# Properties predicted by machine learning for possibly hypothetical materials (not calculations)

Crystal; Method; Remark; W_sep (unrelaxed) [J/m^2]
Os3Mg–amorphous ZrO2 interface; ML-r²SCAN; a learned potential made the glass; 2.77